## ScCu2AgGa2 (space group P-3m1), (0001) surface
ML-r²SCAN results
specific surface energy: 1.07 J/m²